ML-r2SCAN+U predicts that InCrF6 (R-3) has a magnon bandwidth of 0.74 meV.